Machine-learning estimates for possibly hypothetical materials (not simulated directly)

We ran ML-r2SCAN on a neutral nitrogen monovacancy (VN) in Hf$_{2}$ScMnN$_{4}$ (No. 123) (at the N-rich extreme) and found that its formation energy is 3.13 eV.

When a neutral thallium monovacancy (VTl) in TlAg$_{3}$Mg$_{2}$La$_{3}$ (No. 38) (at the Tl-rich extreme) is calculated with ML-r2SCAN, the formation energy is 1.68 eV.

When a neutral Ni vacancy in Zn2NiGa3 (P-3m1) (Ni-rich) is calculated with ML-r2SCAN, the formation energy is 0.93 eV.

We ran ML-r2SCAN on a neutral rhodium monovacancy (VRh) in Ge$_{3}$Rh (No. 194) (at the Rh-rich extreme) and found that its formation energy is 2.33 eV.